Task: estimate the ML-r2SCAN result for Na2TiPoO6 in R3.
Answer: formation energy -1.92 eV per atom